Learned estimates of DFT results (not simulated directly).

[ML-r²SCAN+U] SrCrMoO6 in C2: ΔE to next VB (same spin) = 0.104 eV
[ML-r²SCAN] Ba-Pd-In compound Ba2PdIn6 in P-3m1, no. 164: unscreened free-electron (Drude) plasma energy = 4.05 eV